Estimates, from a fitted model

For each compound: ML-estimated enthalpy of formation from the elements [eV/at.]; ML-estimated thermal conductivity [W/(m K)]; ML-estimated Debye temperature θ_D [K]; ML-estimated elastic modulus [GPa]
W2Fe3Si = -0.18 10.7 448 350
Fe0.4Ni0.6N = -0.05 23.9 489 180
NbBr3O = -1.53 0.88 154 25
SbS3 = -0.22 2.01 209 31
K3CeNbRe3O16 = -2.27 1.53 257 51
As4Se7 = -0.15 1.38 174 31
SrAl2Si3O10 = -3.34 2.48 590 140
Y4PtRh3 = -0.87 44.5 241 90
Rb2PbBr6 = -1.31 0.448 117 15
SiN0.0594C0.9306 = -0.35 101 1056 400
Cs3Li(MoO4)2 = -2.25 1.28 205 30
Be3Se2S = -1.04 41.2 502 140
CuCo2 = 0.06 99 413 180
Tl3Cu4 (I4/mmm) = 0.09 31.6 180 59
Hf0.98Zr0.02SiO4 = -3.57 11.3 621 300
NdTeCl = -2.10 1.37 232 75
Ba2Fe3Sb2F16 = -2.88 0.90 275 52
YAgF4 = -3.32 1.60 316 77
Mg4BeS5 = -1.60 3.77 479 100
Dy7Mn4As3O26 = -2.80 3.13 452 180
Zn3Bi2 = -0.02 1.81 158 40
P2S5 (phosphorus pentasulfide) = -0.24 3.58 210 21
Cs3AgMo2O8 = -1.96 0.80 184 29
KSrCl3 = -2.63 1.53 221 28
PbFCl-type CeBrO = -3.29 2.45 255 78
Mn7Zn (I4/mmm) = -0.05 8.7 415 170
EuBi = -1.06 4.54 147 49
Ag2Te6WO22 = -1.10 2.47 359 120
Cs3YBi2Cl12 = -1.81 0.349 144 19
AlBiTe2O7 = -1.68 1.31 302 90
Ge3Se4 = -0.30 1.36 186 34
Na3BH6 = -0.30 2.43 415 29